These calculated values have been blurred a little, so none is exact.

Density functional theory with approximate r2SCAN puts the activation barrier for 3D migration (upper bound) for Mo migration by the interstitial mechanism in HfO2 (Pca21, polar orthorhombic, charge +2) (remark: If the spin changes on the way, to 2 unpaired electrons, the barrier in r2SCAN could be as low as 2.79 eV; If the spin changes on the way, to 2 unpaired electrons, the barrier in HSE06 could be as low as 2.98 eV) at about 3.90 eV.
Approximate r2SCAN activation barrier for 3D migration (upper bound) for vanadium interstitial migration in hexagonal La2O3 (q=+5) (remark: The lowest form's or the saddle's largest moves, in the smaller cell and then in HSE06, add up to over 0.8 Å, so HSE06's value is less sure): about 2.89 eV.
Q: What is the approximate r2SCAN activation barrier for 3D migration (upper bound) for diffusion of the Hf_Al-V_Al complex in corundum Al2O3 (q=-2)? A: 3.1 eV.
The activation barrier for 3D migration (upper bound) obtained with approximate r2SCAN for In migration by the interstitial mechanism in GaN (P63mc, wurtzite, charge +3) (remark: In r2SCAN a form with the displaced host atom further from the guest, or the host further rearranged, lies up to 0.3 eV below the lowest compact form) is about 1.63 eV.
For reference, the approximate r2SCAN activation barrier for 3D migration (upper bound) for zirconium interstitial migration in rutile SnO2 (q=+4) is 1.77 eV.
If you need the activation barrier for 3D migration (upper bound) for boron interstitial migration in rhombohedral YOF (q=+3) (remark: In r2SCAN a form with the displaced host atom further from the guest, or the host further rearranged, lies up to 0.2 eV below the lowest compact form; In r2SCAN the search met a form with two or more host atoms on other elements' sites, 1.2 eV under the path's top), approximate r2SCAN gives about 3.4 eV.
In approximate r2SCAN, the activation barrier for 3D migration (upper bound) associated with Pt migration by the interstitial mechanism in Ga2O3 (C2/m, β-phase, charge 0) is 3.00 eV.
The approximate r2SCAN prediction for the upper-bound estimate of the (0 1 0) in-plane migration energy barrier of manganese interstitial migration in ordered ferroelectric HfZrO4 (q=0, unpaired electrons: 1) (remark: If the spin changes on the way, to 3 unpaired electrons, the barrier in r2SCAN could be as low as 1.76 eV; If the spin changes on the way, to 3 unpaired electrons, the barrier in HSE06 could be as low as 1.50 eV) is 2.8 eV.
Evaluating the upper-bound estimate of the (0 1 0) in-plane migration energy barrier for carbon interstitial migration in ordered ferroelectric HfZrO4 (q=-2) with approximate r2SCAN gives 1.58 eV.
With the approximate r2SCAN functional, the activation barrier for 3D migration (upper bound) for diffusion of the Si_Sn-V_Sn complex in rutile SnO2 (q=-4) works out to 2.45 eV.
For the upper-bound estimate of the (2 0 -1) in-plane migration energy barrier of tungsten interstitial migration in β-Ga2O3 (q=+6) (remark: r2SCAN's barrier changed by +0.30 eV from the smaller supercell to the larger, so it may not be converged in the cell's size; The r2SCAN search in 90 sites also met a path whose top is at only about 1.7 eV), approximate r2SCAN yields 3.19 eV.
Q: What is the approximate r2SCAN activation barrier for 3D migration (upper bound) for diffusion of the C_O-V_O complex in anatase TiO2 (q=0)? A: about 1.64 eV.
Next is In migration by the vacancy mechanism in BeO (P63mc, wurtzite, on Be's site, paired with a vacancy of Be, charge -1), where approximate r2SCAN puts the activation barrier for 3D migration (upper bound) at about 2.6 eV.
Going by approximate r2SCAN, the activation barrier for 3D migration (upper bound) for oxygen interstitial migration in hcp Co should be about 0.9 eV.
Modelling ruthenium interstitial migration in monoclinic ZrO2 (q=+1, unpaired electrons: 1) with approximate r2SCAN, one finds that the activation barrier for 3D migration (upper bound) is 3.50 eV.
Within approximate r2SCAN, the activation barrier for 3D migration (upper bound) for carbon interstitial migration in zircon-type ZrSiO4 (q=+4) comes to 2.76 eV.
The upper-bound estimate of the (1 0 0) in-plane migration energy barrier for diffusion of the In_Zr-V_Zr complex in monoclinic ZrO2 (q=-5) (remark: The guest and the vacancy have formal charges of one sign, so they may repel, and be kept together only by the definition), according to approximate r2SCAN, is about 3.12 eV.
The predicted activation barrier for 3D migration (upper bound) for oxygen interstitial migration in wurtzite AlN (q=-2), using approximate r2SCAN, is about 1.22 eV.
